Surrogate-model predictions

Formula; System; Theory; Binding energy (positive if they attract) (Lu_Hf(+1) + P_Hf(+1) → Lu_Hf–P_Hf(+2)) [eV]
monoclinic HfO₂; Lu–P complex (Lu(Hf)–P(Hf)); estimated HSE06; 0.63